# Machine-learning estimates for known or invented materials (not first-principles results)

| formula | space group | theory | N(E_F) [per eV per atom] |
|---|---|---|---|
| CuHg2CdSe4 | Cmce | ML-DFT (r2SCAN) | 0.384 |
| V7Ni9Ru14Au | R3m | ML-DFT (r2SCAN) | 0.74 |
| TaRuB | Pmma | ML-DFT (r2SCAN) | 0.492 |
| La2Li3Ga | Fmmm | ML-DFT (r2SCAN) | 0.657 |
| Ca2Cu4SnSb6 | Amm2 | ML-r2SCAN+rVV10 | 0.274 |
| MoGeIPt | P4mm | ML-DFT (r2SCAN) | 0.447 |
| Ca3SiSc3N8 | R-3m | ML-DFT (r2SCAN) | 0.288 |
| MgNi6Pt | P4/mmm | ML-DFT (r2SCAN) | 0.94 |
| Rh2RuInC | P4/mmm | ML-DFT (r2SCAN) | 0.666 |
| SrIr2Cu2 | I4/mmm | ML-DFT (r2SCAN) | 0.366 |
| Hf5Ir4Ga | P4/mmm | ML-DFT (r2SCAN) | 0.587 |
| Lu5Au24 | I-43m | ML-DFT (r2SCAN) | 0.369 |
| CuMnCPt4 | Imma | ML-DFT (r2SCAN) | 0.382 |
| Cs3Tl7Bi4 | C2/m | ML-r2SCAN+rVV10 | 0.320 |
| Dy6NTe3S2 | C2/m | ML-DFT (r2SCAN) | 0.328 |
| CaAl2Pd4 | I4/mmm | ML-DFT (r2SCAN) | 0.362 |